Output of a DFT surrogate for possibly hypothetical materials

Calculations on amorphous Sb26Ge7Se67 with ML-r²SCAN+rVV10 (remark: a learned potential made the glass) yield a Young's modulus (Y) of 18 GPa.
With ML-r²SCAN, we obtain for the (10$\bar{1}$4) facet of rhombohedral Er$_5$Lu$_5$Se$_2$Te$_8$ [R$\bar{3}$m] a surface energy σ of 0.5 J/m^2.
With ML-r²SCAN+rVV10, we obtain for rhombohedral BiSb$_3$Se$_4$Y$_8$ [R$\bar{3}$m] a heat of formation of -1.7 eV atom⁻¹.
Calculations on the (110) surface of VCr3 [Pm-3m] with ML-PBEsol yield a work function Φ of 4.8 eV.
Calculations on melt-quenched amorphous Mg$_{0.77}$Si$_{0.23}$O$_{1.23}$ with an ML model of a learned potential yield a volumetric mass density of 2.9 g/cm3.
Calculations on the (001) surface of HfNiCu [Cmcm] with ML-r²SCAN yield a surface energy σ of 2.1 J/m^2.
With ML-r²SCAN, we obtain for a V$_2$Ga$_5$ contact on GaN(10$\bar{1}$0) an interface energy E$_{int}$ of 1.6 J/m^2.
With ML-r²SCAN, we obtain for hexagonal C$_3$Si$_{16}$U$_{20}$ [P6/mmm] a predicted E$_g$ of 0.0 eV.